| crystal | symmetry | method | ε″ (interband, 1.5 eV) |
|---|---|---|---|
| Bi1 Sc4 Te3 | #187 | ML-r2SCAN | 10 |
| Ag2 Fe2 Ni4 Pd2 W1 | #194 | ML-r2SCAN | 36 |
| Ca4Y2O | I4/mmm | ML-r2SCAN | 13 |
| Ca13 Cu4 Rh12 Sb6 Sn2 | #166 | ML-r2SCAN | 20 |
| Au4 Co2 Y3 | #187 | ML-r2SCAN | 25 |
| Cr1 Ti1 Zr2 | #139 | ML-r2SCAN | 26 |
| La5 Ru1 Si2 | #55 | ML-r2SCAN | 23 |
| Al1 Hf1 Ir3 Pd8 W2 | #166 | ML-r2SCAN | 35 |
| ordered La3Sn0.5Ge0.5 | #123 | ML-r2SCAN | 29 |
| Ag1 Al1 Ni1 Ti1 | #216 | ML-r2SCAN | 18 |
| Ag4 Ho3 Y1 | #123 | ML-r2SCAN | 8 |
| Al4 Ca2 Co1 Zr1 | #107 | ML-r2SCAN | 26 |
| Mn2 Pt1 Ti1 | #123 | ML-r2SCAN | 26 |
| Ag4 Co1 In8 Zn7 | #127 | ML-r2SCAN | 42 |
| Ga4Bi3O | P-43m | ML-r2SCAN+rVV10 | 13 |
| La2Fe3IrTi4 | P-4m2 | ML-r2SCAN | 29 |
| V2NiP | P63/mmc | ML-r2SCAN | 32 |
| Ge2 La1 Mo1 Rh1 | #119 | ML-r2SCAN | 22 |
| Co1 Fe1 Ga1 Pd1 | #216 | ML-r2SCAN | 14 |
| NiPt2Se6 | P-31m | ML-r2SCAN+U | 23 |
| Mg1 Ni1 Ru3 | #15 | ML-r2SCAN | 53 |
| Al2 Gd1 Ge2 Ni8 Si3 | #44 | ML-r2SCAN | 24 |
| Cu1 Ru3 Sc4 | #123 | ML-r2SCAN | 18 |
| Hf1 Mg3 Pt12 | #123 | ML-r2SCAN | 26 |
| AgZn6Ga | R-3 | ML-r2SCAN | 46 |
| K3 O1 Se6 | #193 | ML-r2SCAN | 1.2 |
| TbY4Te5 | Immm | ML-r2SCAN+rVV10 | 2.4 |
| Ga3 In1 Pd1 | #11 | ML-r2SCAN | 47 |
| As1 Sc3 Zn3 | #227 | ML-r2SCAN | 25 |
| Al1 Sc1 Sr1 | #74 | ML-r2SCAN | 20 |
| MgAlGeBr | P4/nmm | ML-r2SCAN | 1.1 |
| Sc4IrRh2Zn | C2/c | ML-r2SCAN | 18 |